Machine-learning estimates, not calculations

compound  method  remark  interfacial work of separation [J m-2]
I-4 Cu2ZnSnS4(100) on F-43m AlP(100)  ML-predicted r2SCAN+rVV10  -  3.22
trigonal Mg4Ta2O9(0001) on rhombohedral CaPtF6(01-12)  ML-predicted r2SCAN+rVV10  -  0.9
tetragonal Ti2N(210) on D03 LaMg3(111)  ML-predicted r2SCAN+rVV10  -  2.33
hexagonal Sc5Si3(0001) on rhombohedral RbErS2(0001)  ML-predicted r2SCAN+rVV10  this method failed a lab check: work of separation  1.12
zinc-blende AlSb(110) on α-SrTa2O6(001)  ML-predicted r2SCAN+rVV10  -  0.64
Cmcm La3TaO7(110) on R-3m RbLuO2(10-14)  ML-predicted r2SCAN+rVV10  -  1.03
rhombohedral SrCN2(01-12) on cubic ScF3(100)  ML-predicted r2SCAN+rVV10  -  0.91
tetragonal MnGa(001) on trigonal CaMg2As2(10-11)  ML-predicted r2SCAN+rVV10  this method failed a lab check: work of separation  1.36